{"compound": "KHg2(SO3)Cl3", "space_group": "Cmc21", "method": "ML-r2SCAN+rVV10", "me* [m_0]": 0.86}
{"compound": "amorphous As41Ge8Te25Sb26", "method": "ML-HSE06", "remark": "a learned potential made the glass", "predicted bandgap without tail states [eV]": 1.32}
{"compound": "a-Si0.86B0.14O1.15N0.52", "method": "ML-r2SCAN+rVV10", "remark": "a learned potential made the glass", "ΔEf [eV/atom]": -2.22}
{"compound": "Os(0001) on ZnO(11−20) (wurtzite structure)", "method": "ML-r2SCAN+rVV10", "remark": "this method failed a lab check", "work of separation [J/m2]": 1.80}
{"compound": "monolayer MoS2 on Ta2Se", "method": "ML-r2SCAN+rVV10 with HSE06 band edges", "remark": "this method failed a lab check", "n-type Schottky barrier height [eV]": 0.15}
{"compound": "a-In68Sb15S17 (at.%)", "method": "ML-r2SCAN with HSE06's shift", "remark": "a learned potential made the glass; this method failed a lab check", "predicted Eg (Tauc) [eV]": 0.37}
{"compound": "Hf2N2Po", "space_group": "P42/nmc, no. 137", "method": "ML-r2SCANh", "predicted energy gap [eV]": 1.34}
{"compound": "a-Hf0.58Zr0.18Sc0.16Y0.08O1.54N0.23", "method": "ML-r2SCAN with HSE06's shift", "remark": "a learned potential made the glass; this method failed a lab check", "predicted Eg (Tauc) [eV]": 4.05}
{"compound": "Ta12Mn2Nb2Ga2Co", "space_group": "P-3m1", "method": "ML-r2SCAN", "shear modulus G [GPa]": 89}
{"compound": "(O2)RhF5", "space_group": "P-6, no. 174", "method": "ML-r2SCAN+rVV10", "shear modulus G [GPa]": 9.4}
{"compound": "Ho6NpGa14Cu7O40", "space_group": "C2/m, no. 12", "method": "ML-r2SCAN0", "low-frequency dielectric constant": 13.8}
{"compound": "Sr2Nd2Si2GeO11 (311)", "space_group": "Cmmm, no. 65", "system": "from the bulk band edges", "method": "ML-HSE06", "remark": "4f levels left out", "ionization potential (IP) [eV]": 7.14}